Machine-learning estimates, not calculations

According to surrogate HSE06 hybrid DFT, As migration by the vacancy mechanism in HfO2 (Pca21) (polar orthorhombic, on Hf's site, paired with a vacancy of Hf, charge -3) has a migration barrier of 3.1 eV. According to estimated r2SCAN meta-GGA, C_i migration in AlN (P6_3mc, No. 186) (wurtzite, net charge 0) has a migration barrier of 1.83 eV. At the surrogate r2SCAN meta-GGA level, I_i migration in Si2N2O (Cmc2_1, No. 36) (orthorhombic, triply positive) shows a migration barrier of 1.21 eV. At the surrogate r2SCAN meta-GGA level, Ru_i migration in ZrO2 (P4_2/nmc, No. 137) (tetragonal, singly positive) shows a migration barrier of 2.24 eV. According to ML-r2SCAN meta-GGA, Ta_i migration in In2O3 (Ia-3, No. 206) (bixbyite, triply positive) has a migration barrier of 1.81 eV. According to ML-estimated r2SCAN meta-GGA, Pd_i migration in ZnS (F-43m, No. 216) (zinc-blende, triply positive) has a migration barrier of 0.85 eV. According to estimated r2SCAN meta-GGA, P_i migration in SiC (F-43m, No. 216) (3C, net charge +5) has a migration barrier of 3.76 eV. At the ML-estimated HSE06 hybrid DFT level, N migration by the interstitial mechanism in InP (F-43m) (zinc-blende, charge -1) shows a migration barrier of 1.66 eV. At the estimated HSE06 hybrid DFT level, Fe_i migration in Cu2O (Pn-3m, No. 224) (cuprite, triply positive) shows a migration barrier of 0.57 eV. According to ML-r2SCAN meta-GGA, vacancy-assisted diffusion of substitutional rhenium on titanium sites in TiC (Fm-3m, No. 225) (rock-salt) has a migration barrier of 5.29 eV. According to surrogate HSE06 hybrid DFT, vacancy-assisted diffusion of substitutional boron on calcium sites in CaF2 (Fm-3m, No. 225) (fluorite-type, singly negative) has a migration barrier of 1.38 eV. At the ML-r2SCAN meta-GGA level, S_i migration in AlAs (F-43m, No. 216) (zinc-blende, doubly positive) shows a migration barrier of 1.25 eV. According to surrogate r2SCAN meta-GGA, vacancy-assisted diffusion of substitutional titanium on boron sites in BAs (F-43m, No. 216) (zinc-blende, singly positive) has a migration barrier of 4.04 eV. According to surrogate r2SCAN meta-GGA, vacancy-assisted diffusion of substitutional yttrium on zinc sites in ZnO (P6_3mc, No. 186) (wurtzite, singly negative) has a migration barrier of 1.32 eV. According to ML-estimated HSE06 hybrid DFT, S_i migration in WSe2 (P6_3/mmc, No. 194) (bulk 2H, doubly positive) has a migration barrier of 1.23 eV. At the ML-predicted HSE06 hybrid DFT level, vacancy-assisted diffusion of substitutional gallium on oxygen sites in TiO2 (P4_2/mnm, No. 136) (rutile, singly positive) shows a migration barrier of 2.03 eV. According to estimated r2SCAN meta-GGA, Mo migration by the interstitial mechanism in InGaAs2 (P-4m2) (ordered zinc-blende, charge 0) has a migration barrier of 0.68 eV. At the estimated r2SCAN meta-GGA level, Cr migration by the interstitial mechanism in GeO2 (P42/mnm) (rutile, charge +1) shows a migration barrier of 0.58 eV. At the ML-predicted r2SCAN meta-GGA level, Si_i migration in SrTiO3 (I4/mcm, No. 140) (tetragonal, net charge 0) shows a migration barrier of 1.36 eV. According to ML-r2SCAN meta-GGA, vacancy-assisted diffusion of substitutional boron on titanium sites in TiN (Fm-3m, No. 225) (rock-salt) has a migration barrier of 3.08 eV. According to estimated r2SCAN meta-GGA, vacancy-assisted diffusion of substitutional sodium on lanthanum sites in La2O3 (P-3m1, No. 164) (hexagonal, net charge -5) has a migration barrier of 1.77 eV. According to surrogate r2SCAN meta-GGA, Y migration by the vacancy mechanism in SnO2 (P42/mnm) (rutile, on Sn's site, paired with a vacancy of Sn, charge -5) has a migration barrier of 2.78 eV. At the surrogate r2SCAN meta-GGA level, vacancy-assisted diffusion of substitutional chlorine on arsenic sites in GaAs (F-43m, No. 216) (zinc-blende, triply positive) shows a migration barrier of 2.32 eV. According to surrogate r2SCAN meta-GGA, Co_i migration in MgO (Fm-3m, No. 225) (rock-salt, singly negative) has a migration barrier of 0.55 eV.